Estimates for ideal, clean interfaces

## Cmcm SrSn(010) on I4/mmm Sr4P2O(101)
ML-predicted r2SCAN+rVV10 results
remark: this method failed a lab check: work of separation
interfacial work of separation: 0.78 J/m²

## Cmcm YGe3(001) on Fm-3m Mg2Sn(110)
ML-predicted r2SCAN+rVV10 results
remark: this method failed a lab check: work of separation
interfacial work of separation: 1.18 J/m²

## BeO(10$\bar{1}$0) (P6$_3$mc) deposited on TmOI(001) (P4/nmm)
ML-predicted r2SCAN+rVV10 results
interfacial work of separation: 0.27 J/m²

## Ti$_8$C$_5$(01$\bar{1}$5) (R$\bar{3}$m) deposited on BaZnF$_4$(010) (Cmc2$_1$)
ML-predicted r2SCAN+rVV10 results
remark: this method failed a lab check: work of separation
interfacial work of separation: 0.94 J/m²

## TaSi$_2$(0001) (P6$_4$22) deposited on Co(10$\bar{1}$0) (P6$_3$/mmc)
ML-predicted r2SCAN+rVV10 results
interfacial work of separation: 5.33 J/m²

## Y$_3$TaO$_7$(010) (C222$_1$) deposited on Ca$_2$Ta$_2$O$_7$(100) (Fd$\bar{3}$m)
ML-predicted r2SCAN+rVV10 results
interfacial work of separation: 1.65 J/m²

## TaC(100) (Fm$\bar{3}$m) deposited on Co(10$\bar{1}$0) (P6$_3$/mmc)
ML-predicted r2SCAN+rVV10 results
interfacial work of separation: 2.76 J/m²

## Cu$_2$GeTe$_3$(010) (Imm2) deposited on PbClF(001) (P4/nmm)
ML-predicted r2SCAN+rVV10 results
remark: this method failed a lab check: work of separation
interfacial work of separation: 0.22 J/m²